Within ML-r2SCAN+rVV10, amorphous Y53Zr47 oxynitride with 5% N (remark: a learned potential made the glass) is found to have a formation energy of -3.7 eV/atom.
Within ML-r2SCAN+rVV10, melt-quenched amorphous SiMgAlOx (Si:Mg:Al = 44:32:24) (remark: a learned potential made the glass) is found to have a formation energy of -3.0 eV/atom.
Within ML-r2SCAN+rVV10, melt-quenched amorphous HfWOx (Hf:W = 71:29) (remark: a learned potential made the glass) is found to have a formation energy of -3.2 eV/atom.
melt-quenched amorphous Ge–Sb–Te (38 at.% Ge, 31 at.% Sb and 31 at.% Te) was studied in ML-r2SCAN+rVV10 (remark: a learned potential made the glass), where its formation energy equals 0.1 eV/atom.
Within ML-r2SCAN, a-W–Fe–B (55 at.% W, 9 at.% Fe and 36 at.% B) (remark: a learned potential made the glass) is found to have a formation energy of 0.1 eV/atom.
melt-quenched amorphous LaInGeSnOx (La:In:Ge:Sn = 56:20:15:9) was studied in ML-r2SCAN+rVV10 (remark: a learned potential made the glass), where its formation energy equals -2.9 eV/atom.
Within ML-r2SCAN+rVV10, melt-quenched amorphous Ge–Sb–Te–Se (30 at.% Ge, 6 at.% Sb, 32 at.% Te and 32 at.% Se) (remark: a learned potential made the glass) is found to have a formation energy of -0.1 eV/atom.
amorphous Si58B42 oxynitride with 7% N was studied in ML-r2SCAN+rVV10 (remark: a learned potential made the glass), where its formation energy equals -2.6 eV/atom.
Within ML-r2SCAN+rVV10, amorphous Sn57Al25Ga11Zr7 oxide (remark: a learned potential made the glass) is found to have a formation energy of -2.2 eV/atom.
Within ML-r2SCAN+rVV10, melt-quenched amorphous TePLiOx (Te:P:Li = 62:23:15) (remark: a learned potential made the glass) is found to have a formation energy of -1.5 eV/atom.
Within ML-r2SCAN+rVV10, melt-quenched amorphous TiLaBiPbOx (Ti:La:Bi:Pb = 50:35:9:6) (remark: a learned potential made the glass) is found to have a formation energy of -3.3 eV/atom.
a-Fe–Co–B (75 at.% Fe, 13 at.% Co and 12 at.% B) was studied in ML-r2SCAN (remark: a learned potential made the glass), where its formation energy equals 0.1 eV/atom.
Within ML-r2SCAN+rVV10, melt-quenched amorphous Ge–Te–S (6 at.% Ge, 38 at.% Te and 56 at.% S) (remark: a learned potential made the glass) is found to have a formation energy of 0.1 eV/atom.
Within ML-r2SCAN+rVV10, melt-quenched amorphous SiBPOx (Si:B:P = 43:34:23) (remark: a learned potential made the glass) is found to have a formation energy of -2.6 eV/atom.
amorphous Y45Bi41Ti14 oxide was studied in ML-r2SCAN+rVV10 (remark: a learned potential made the glass), where its formation energy equals -2.8 eV/atom.
melt-quenched amorphous ZrAlSiTaOx (Zr:Al:Si:Ta = 55:25:16:4) was studied in ML-r2SCAN+rVV10 (remark: a learned potential made the glass), where its formation energy equals -3.4 eV/atom.